These calculated values have been blurred a little, so none is exact

Crystal & Symmetry & Case & Method & Remark & Result \\
\hline
wurtzite GaN & - & extra F atom between lattice sites and P occupying one N site on neighbouring sites & approximate HSE06 & F_i can rearrange into a lower defect & equilibrium binding energy at the valence band's top 3.13 eV \\
2H-AlN & - & nearest-neighbor pair of O at a N site and C replacing a N atom & approximate HSE06 & - & neutral complex dissociation energy 4.01 eV \\
rock-salt MgO & - & nearest-neighbour configuration of the B_Mg substitutional defect and Ti at a site normally held by Mg & approximate HSE06 & B_Mg–Ti_Mg can rearrange into a lower defect & complex binding energy, B_Mg(0) + Ti_Mg(0) → B_Mg–Ti_Mg(0) 0.29 eV \\
β-Ga2O3 & C2/m & Be on Ga's site next to C on O's site & approximate HSE06 & - & fixed-charge binding energy (q = -1) -0.84 eV \\